Estimates, from a fitted model

Columns: ML-estimated θ_D [kelvin]; ML-estimated volume per atom [Å³]
NaCdCl3 is 204 24.2
Ce5CoGe2 is 179 26.8
P6In4Pt7 is 240 16.87
Ba0.92Sr0.08TiO3 is 416 12.80
Sb2Rh3.5Te1.9S0.1 is 231 19.46
RbLu(TeO4)2 is 309 14.77
CaTb2O4 is 408 14.15
Ca2.23Eu1.77In3Ge4 is 226 25.6
Ge1.59Co0.41 is 366 16.31
Nd2GeO5 is 386 14.81
CoCdCu is 266 14.24
AsOSY is 281 19.43
BaCa2Ga2Ge5Mg4 is 326 23.1
NaNiPO4 is 557 11.08
DyAgSe2 is 201 24.8
Al4Ni13Y6 is 363 15.86
InTeO4 is 383 12.48
Sc0.08La0.92 is 148 36.4
BaSn2Pd2 is 192 24.1
HfAl1.6Cu0.4 is 380 16.95
SrAg2P2 is 254 20.3
Gd5(SnSb)2 is 209 28.5
LaSbAg is 234 26.8
Sr2La3Y10Ag5S24 is 284 22.9